Estimates, from a fitted model

Here, Zr₀.₇₂Ti₀.₂₈CoSb has an ML-estimated Debye temperature of 378 kelvins.
Here, P-62m Gd₃AuAl₃Ge₂ has an ML-estimated Debye temperature of 297 kelvins.
Here, ZrRhGe has an ML-estimated Debye temperature of 275 kelvins.
Here, HgPt₅ has an ML-estimated Debye temperature of 198 kelvins.
Here, PrNiNbO has an ML-estimated Debye temperature of 218 kelvins.
Here, Yb₂TiTe₄ has an ML-estimated Debye temperature of 159 kelvins.